Predictions of a model fitted to DFT for possibly hypothetical materials (not first-principles results):

| Formula | Space group | Method | Remark | Result |
|---|---|---|---|---|
| NbS<sub>2</sub>/1L PdS<sub>2</sub> | - | ML-r2SCAN+rVV10 with HSE06 band edges | this method failed a lab check | electron barrier height 1.66 eV |
| CsAlSn4Ge | Fdd2 | ML-DFT (r2SCAN) | - | estimated band-gap energy 0.07 eV |